| crystal | space group | case | method | remark | result |
|---|---|---|---|---|---|
| CoIrPd₆Pt₄ | P-6, No. 174 | - | ML-r²SCAN | - | states at the Fermi level 1.20 per eV per atom |
| Cu3Ge2 | Cmcm | - | ML-r²SCAN | - | permittivity at 633 nm (ε2) 20.9 |
| Al(TeO4)F | P-1 | at 300 K | ML-r²SCAN | - | heat capacity weighted anharmonic linewidth percent of frequency 1.45 |
| LaZn5Ni2Pt3 | Cmmm | - | ML-r²SCAN | probably metallic, and in good metals electrons carry most of the heat | minimum lattice thermal conductivity 0.739 W/(m K) |